Estimated by a model fitted to DFT

- 4H-SiC (P63mc), Ag on C's site next to interstitial vanadium (V, which isn't a vacancy): surrogate HSE06 binding energy of the complex (Ag(C)^2- + vanadium(i)^+ -> (Ag(C)-vanadium(i))^-, positive means attraction) 2.86 eV
- diamond cubic Si, Ag on a lattice site paired with Sn on a lattice site: surrogate HSE06 binding energy of the complex (Ag(Si)^0 + Sn(Si)^0 -> (Ag(Si)-Sn(Si))^0, positive means attraction) 0.29 eV
- wurtzite GaN (P63mc), substitutional W impurity at the Ga site paired with F in an interstitial position: ML-predicted HSE06 binding energy of the complex (Fermi energy at the valence band edge, positive means attraction) 0.24 eV
- diamond-cubic Ge (Fd-3m), Ga on a lattice site paired with Cr in an interstitial position: ML-predicted HSE06 binding energy of the complex (neutral pair from neutral constituents, positive means attraction) 1.23 eV
- tetragonal TiSrO3, Cl in an interstitial position paired with H in an interstitial position: estimated HSE06 binding energy of the complex (Cl(i)^- + H(i)^+ -> (Cl(i)-H(i))^0, positive means attraction) 0.24 eV
- beta-Ga2O3, substitutional N impurity at the O site paired with a substitutional Sn impurity at the Ga site: ML-HSE06 binding energy of the complex (neutral pair from neutral constituents, positive means attraction) 2.48 eV
- ordered Hf0.5Zr0.5O2 (Pc), substitutional Ca impurity at the Zr site paired with Li in an interstitial position, ordered alloy: ML-HSE06 binding energy of the complex (Fermi level at the host's own trapped hole's level, positive means attraction) 0.31 eV
- m-ZrO2, substitutional Ti impurity at the Zr site paired with a Zr self-interstitial: ML-predicted HSE06 binding energy of the complex (Fermi level at the host's own trapped hole's level, positive means attraction) 0.48 eV
- wurtzite AlN, substitutional Ba impurity at the Al site paired with an Al vacancy: ML-estimated HSE06 binding energy of the complex (Ba(Al)^- + V(Al)^3- -> (Ba(Al)-V(Al))^4-, positive means attraction) -0.3 eV
- zinc-blende InP (F-43m), substitutional Cd impurity at the In site paired with a substitutional Re impurity at the In site: ML-HSE06 binding energy of the complex (Cd(In)^- + Re(In)^+ -> (Cd(In)-Re(In))^0, positive means attraction) 0.35 eV
- quartz-type GeO2, substitutional Ti impurity at the Ge site paired with Co in an interstitial position: ML-predicted HSE06 binding energy of the complex (Ti(Ge)^0 + Co(i)^2+ -> (Ti(Ge)-Co(i))^2+, positive means attraction) 0.18 eV
- monoclinic HfO2 (P21/c), substitutional Sr impurity at the Hf site paired with K in an interstitial position: ML-predicted HSE06 binding energy of the complex (Sr(Hf)^+ + K(i)^+ -> (Sr(Hf)-K(i))^2+, positive means attraction) 0.15 eV
- 2H-WS2, substitutional Ag impurity at the W site paired with a S vacancy: ML-estimated HSE06 binding energy of the complex (Ag(W)^- + V(S)^0 -> (Ag(W)-V(S))^-, positive means attraction) 1.54 eV
- zinc-blende Si0.5Ge0.5 (F-43m), substitutional In impurity at the Ge site paired with a substitutional Sc impurity at the Ge site, ordered alloy: surrogate HSE06 binding energy of the complex (neutral pair from neutral constituents, positive means attraction) 0.06 eV
- zinc-blende GaSb, substitutional B impurity at the Ga site paired with a Ga vacancy: ML-HSE06 binding energy of the complex (neutral pair from neutral constituents, positive means attraction) 0.08 eV
- beta-Si3N4, substitutional As impurity at the N site paired with a substitutional Te impurity at the N site: ML-HSE06 binding energy of the complex (Fermi energy at the conduction band edge, positive means attraction) 0.35 eV
- alpha-quartz SiO2 (P3221), substitutional Fe impurity at the Si site paired with a substitutional Re impurity at the Si site: ML-predicted HSE06 binding energy of the complex (Fe(Si)^- + Re(Si)^0 -> (Fe(Si)-Re(Si))^-, positive means attraction) 0.45 eV
- α-SnO (P4/nmm), Zr on Sn's site next to interstitial Sn: ML-estimated HSE06 binding energy of the complex (Zr(Sn)^0 + Sn(i)^2+ -> (Zr(Sn)-Sn(i))^2+, positive means attraction) 0.42 eV
- ZnGaInO4 (P2/m), substitutional Si impurity at the In site paired with a substitutional Te impurity at the O site, ordered alloy: ML-HSE06 binding energy of the complex (neutral pair from neutral constituents, positive means attraction) 0.51 eV
- A-La2O3, La self-interstitial paired with vanadium in an interstitial position: ML-HSE06 binding energy of the complex (La(i)^3+ + vanadium(i)^3+ -> (La(i)-vanadium(i))^6+, positive means attraction) -0.92 eV
- cubic diamond (C), O on a lattice site paired with F in an interstitial position: ML-estimated HSE06 binding energy of the complex (O(C)^- + F(i)^- -> (O(C)-F(i))^2-, positive means attraction) 1.05 eV
- Si2N2O (Cmc21), substitutional Be impurity at the Si site paired with a substitutional La impurity at the Si site: estimated HSE06 binding energy of the complex (neutral pair from neutral constituents, positive means attraction) 2.25 eV
- α-Al2O3, substitutional Ta impurity at the Al site paired with a substitutional Zr impurity at the Al site: ML-predicted HSE06 binding energy of the complex (Ta(Al)^2- + Zr(Al)^- -> (Ta(Al)-Zr(Al))^3-, positive means attraction) 1.76 eV
- rutile SnO2 (P42/mnm), substitutional Sc impurity at the Sn site paired with a substitutional Si impurity at the O site: surrogate HSE06 binding energy of the complex (Fermi energy at mid-gap, positive means attraction) 3.26 eV